# Neural-network predictions for materials that may not exist (not simulated directly)

Mg2Ag4InGa2 [C2/m] was studied in ML-DFT-r2SCAN, where its Debye temperature equals 215 K.
TaNi9Ga2 [P4/mmm] was studied in ML-DFT-r2SCAN, where its Debye temperature equals 461 K.
Cs₈Se₂I₃Br₇ [#166] was studied in ML-r2SCAN+rVV10, where its Debye temperature equals 115 K.
Within ML-DFT-r2SCAN, Mn3Zn6Ga2Ni3 [P-3m1] is found to have a Debye temperature of 362 K.